Surrogate-model predictions for possibly hypothetical materials

At the ML-DFT-r2SCAN level, H in Al at 450 K shows a free energy of segregation to grain boundaries of -0.2 eV. According to ML-DFT-r2SCAN, the (311) surface of HfMo2 (space group Fd-3m) has a work function of 3.9 eV. According to ML-r2SCAN+rVV10 with HSE06 band edges, Pt(111) on ScN(001) (rock salt structure) has an electron barrier of 0.2 eV. According to ML-DFT-r2SCAN, NaSr₂CaP₃ (space group C2/m) has a mean lattice thermal conductivity with one isotope of each element at 300 K by the Boltzmann equation in r2SCAN of 2.2 W/(m K). At the ML-DFT-r2SCAN level, Y₂CuIn₇ (space group P4mm) shows a plasma frequency of 3.5 eV. At the ML-DFT-r2SCAN level, La3Rh4Pt7 (space group C2/m) shows an estimated band gap of 0.0 eV. According to ML-r2SCANh, BiGa₃O₆ (space group C2) has a static dielectric constant of 18. At the ML-r2SCAN with hybrid band edges level, a film of HfErO₃ on SiGe₃ (remark: a learned potential made the glass; this method failed a lab check; 4f levels left out) shows an electron barrier of 2.4 eV. At the ML model of a dielectric-dependent hybrid + spin-orbit coupling level, a β-AlGaO₃/β-(Al₀.₃₇₅Ga₀.₆₂₅)₂O₃ heterostructure on a (2̄01) β-Al₀.₂₅Ga₁.₇₅O₃ substrate (remark: this method failed a lab check) shows a hole barrier from the first layer into the second of -0.1 eV. According to ML-DFT-r2SCAN, Tm₂GeTe₄ (space group Pc) (calculated at 300 K) has an isotopically pure lattice thermal conductivity of 1.0 W/(m K). At the ML-DFT-HSE06 level, NbVPdO₃F₅ (space group Pm) shows an estimated band gap of 2.2 eV. According to ML-r2SCAN+rVV10 with HSE06 band edges, NiAl(110) deposited on SrNiF₆(112̄0) (remark: this method failed a lab check) has an electron barrier of 0.5 eV. At the ML model of a dielectric-dependent hybrid + spin-orbit coupling level, Sr0.5Pb0.5SnO3/AgNbO3 on SrZr0.75Ge0.25O3(001) (remark: this method failed a lab check) shows an electron barrier from the first layer into the second of -0.8 eV. According to an ML model of the study of adsorption in HSE06+D4 (starting from r2SCAN's structures), the (100) surface of Ag3Au (space group Pm-3m) has an adsorption energy of O by HSE06+D4 of 2.1 eV. According to ML-DFT-HSE06, YInTe3 (space group I41/amd) has a static dielectric constant of 13. According to ML-r2SCAN+rVV10, MgZn₃Ga₂Sb₂S₁₀(1 0 0) (space group Pnma) has a surface energy of 0.5 J/m2. At the ML-DFT-r2SCAN level, Cu₃WFe₂ (space group P4/mmm) shows a shear modulus of 66 GPa. According to ML-r2SCAN+rVV10, Cmcm Zr3AlN(010) on Pm-3m KHgF3(100) (remark: this method failed a lab check) has a work of separation of 5.5 J/m². According to ML-r2SCAN+rVV10 with HSE06 band edges, RuO₂(101) deposited on Sb₂Se₃(100) (remark: this method failed a lab check) has an electron barrier of 0.6 eV. According to ML-DFT-r2SCAN, a neutral vacancy on the aluminum sublattice (V_Al) in InAl₃N₄ (space group P4̄3m) (Al-rich) has a formation energy of 9.5 eV. At the ML-DFT-r2SCAN level, the LuB₂–β-Ga₂O₃(2̄01) interface shows an interface energy of -3.7 J/m². At the ML-DFT-r2SCAN level, Zn₃Zr₂TiN₆ (space group P31m) (temperature: 300) shows a mean lattice thermal conductivity with one isotope of each element at 300 K by the Boltzmann equation in r2SCAN of 5 W/(m K). At the ML-HSE06 + spin-orbit coupling level, a Ge/In₀.₅Al₀.₂₅Ga₀.₂₅As heterostructure on a (001) InP substrate (remark: this method failed a lab check) shows an electron barrier from the first layer into the second of 0.1 eV. According to ML-DFT-r2SCAN, Ru₃Sb/HfO₂ (remark: a learned potential made the glass; this method failed a lab check) has an effective work function of 4.5 eV. According to ML-DFT-r2SCAN, the (10-10) surface of Y3Mg2Au3 (space group P63/mcm) has a surface energy of 1.1 J/m2. At the ML-DFT-r2SCAN level, OsIr₂ (space group Cmcm) shows a phonon-limited resistivity at 300 K of 8 μΩ cm. At the ML-DFT-r2SCAN level, V₂FeCo₆ (space group C2/m) shows a plasma frequency of 3.3 eV. At the ML-r2SCAN+U level, a neutral vacancy on the iron sublattice (V_Fe) in CsFe(O₂)₂ (space group I4₁/a) (Fe-rich) shows a formation energy of 6.9 eV. According to ML-r2SCAN+rVV10, AgAlO2 (space group P63/mmc) has a shear modulus of 62 GPa. At the ML-r2SCAN with hybrid band edges level, a film of Ga₂Sr₂O₅ on monolayer MoTe₂ (remark: a learned potential made the glass; this method failed a lab check) shows an electron barrier of 2.0 eV. According to ML-r2SCAN+rVV10, La₆ZnSn₂ (space group P6̄2m) has an estimated band gap of 0.0 eV. According to ML-r2SCAN+rVV10, a neutral Cl vacancy in AuCl3 (space group P21/c) (Cl-rich) has a formation energy of 1.4 eV.